* Mn3Pd8 (space group C2/m), neutral Mn vacancy, Mn-rich: ML-r2SCAN meta-GGA energy of formation 2.51 eV
* Au2WTe4 (space group I-43m), neutral Au vacancy, Au-rich: ML-r2SCAN meta-GGA energy of formation 0.74 eV
* K5Zr2CuO11 (space group P1), neutral O vacancy, O-rich: ML-r2SCAN meta-GGA energy of formation 0.03 eV
* Ba₃Sc₂Pd₂As₂O₅ (space group I4/mmm, no. 139), neutral vacant arsenic site (Va_{As}), arsenic chemical potential at its upper limit: ML-r2SCAN meta-GGA energy of formation 2.02 eV
* Ba₁₀As₂S₇ (space group C2/m, no. 12), neutral vacant sulfur site (Va_{S}), sulfur chemical potential at its upper limit: ML-r2SCAN meta-GGA energy of formation 5.01 eV
* Y₃Hg₃Mo₆Rh₂ (space group Cmc2₁, no. 36), neutral vacant molybdenum site (Va_{Mo}), molybdenum chemical potential at its upper limit: ML-r2SCAN meta-GGA energy of formation 1.71 eV
* Cu2SiSb3 (space group Cc), neutral Sb vacancy, Sb-rich: ML-r2SCAN meta-GGA energy of formation 1.28 eV
* TiIrGe (space group Pnma, no. 62), neutral vacant iridium site (Va_{Ir}), iridium chemical potential at its upper limit: ML-r2SCAN meta-GGA energy of formation 1.85 eV
* SrZn₂N₂ (space group I4/mcm, no. 140), neutral vacant nitrogen site (Va_{N}), nitrogen chemical potential at its upper limit: ML-r2SCAN meta-GGA energy of formation 1.59 eV
* V₂Se (space group C2/m, no. 12), neutral vacant selenium site (Va_{Se}), selenium chemical potential at its upper limit: ML-r2SCAN meta-GGA energy of formation 3.72 eV
* CaYIn₆ (space group P4/mmm, no. 123), neutral vacant yttrium site (Va_{Y}), yttrium chemical potential at its upper limit: ML-r2SCAN meta-GGA energy of formation 2.35 eV
* KNa₂TlCl₆ (space group R3, no. 146), neutral vacant chlorine site (Va_{Cl}), chlorine chemical potential at its upper limit: ML-r2SCAN+rVV10 energy of formation 2.08 eV
* C₁₁H₁₂O₂S₂ (space group P2₁, no. 4), neutral vacant oxygen site (Va_{O}), oxygen chemical potential at its upper limit: ML-r2SCAN+rVV10 energy of formation 2.37 eV
* ErY2VO6 (space group P-1), neutral O vacancy, O-rich: ML-r2SCAN meta-GGA energy of formation 6.28 eV
* sodium aluminate (space group P6₃/mmc, no. 194), neutral vacant sodium site (Va_{Na}), sodium chemical potential at its upper limit: ML-r2SCAN meta-GGA energy of formation 4.39 eV
* PbCu₂SiS₄ (space group P3₂21, no. 154), neutral vacant lead site (Va_{Pb}), lead chemical potential at its upper limit: ML-r2SCAN meta-GGA energy of formation 2.03 eV
* TiSi₂O₆ (space group Pmn2₁, no. 31), neutral vacant oxygen site (Va_{O}), oxygen chemical potential at its upper limit: ML-r2SCAN meta-GGA energy of formation 5.41 eV
* Ca₂Bi₆Pb₅S₁₆ (space group P1, no. 1), neutral vacant sulfur site (Va_{S}), sulfur chemical potential at its upper limit: ML-HSE06+D3 energy of formation 1.80 eV
* Sc₂GeN (space group P6₃/mmc, no. 194), neutral vacant nitrogen site (Va_{N}), nitrogen chemical potential at its upper limit: ML-r2SCAN meta-GGA energy of formation 5.16 eV
* Ca₂Zr₁₀Al₅Fe₁₂Os (space group P-6m2, no. 187), neutral vacant zirconium site (Va_{Zr}), zirconium chemical potential at its upper limit: ML-r2SCAN meta-GGA energy of formation 2.76 eV
* In₄SnO₄ (space group Pa-3, no. 205), neutral vacant oxygen site (Va_{O}), oxygen chemical potential at its upper limit: ML-r2SCAN+rVV10 energy of formation 3.52 eV
* SrMo₂Si₂C (space group P4/mmm, no. 123), neutral vacant carbon site (Va_{C}), carbon chemical potential at its upper limit: ML-r2SCAN meta-GGA energy of formation 0.89 eV
* Li₁₈CaMg₂Th₆Zr₆N₂₄ (space group P-3m1, no. 164), neutral vacant nitrogen site (Va_{N}), nitrogen chemical potential at its upper limit: ML-r2SCAN meta-GGA energy of formation 3.90 eV
* TlHo₅Te₄ (space group I4/m, no. 87), neutral vacant tellurium site (Va_{Te}), tellurium chemical potential at its upper limit: ML-r2SCAN meta-GGA energy of formation 4.19 eV
* Ti₄LiN₂ (space group Cmcm, no. 63), neutral vacant nitrogen site (Va_{N}), nitrogen chemical potential at its upper limit: ML-r2SCAN meta-GGA energy of formation 4.61 eV
* Ba₃TiO₆ (space group Imma, no. 74), neutral vacant oxygen site (Va_{O}), oxygen chemical potential at its upper limit: ML-r2SCAN meta-GGA energy of formation 0.09 eV
* Ca2SiSnTe6 (space group Pm), neutral Te vacancy, Te-rich: ML-r2SCAN+rVV10 energy of formation 0.69 eV
* Mn₃Se₄ (space group Immm, no. 71), neutral vacant manganese site (Va_{Mn}), manganese chemical potential at its upper limit: ML-r2SCAN meta-GGA energy of formation 2.32 eV
* NaLi3Sb4O12 (space group Im-3), neutral O vacancy, O-rich: ML-r2SCAN meta-GGA energy of formation 3.72 eV
* yttrium selenite (space group P-1, no. 2), neutral vacant oxygen site (Va_{O}), oxygen chemical potential at its upper limit: ML-r2SCAN meta-GGA energy of formation 2.57 eV
* Fe5Co6Ge (space group P-3m1), neutral Co vacancy, Co-rich: ML-r2SCAN meta-GGA energy of formation 1.54 eV
* Li₂ZnBe₂O₄ (space group Cm, no. 8), neutral vacant beryllium site (Va_{Be}), beryllium chemical potential at its upper limit: ML-r2SCAN meta-GGA energy of formation 7.71 eV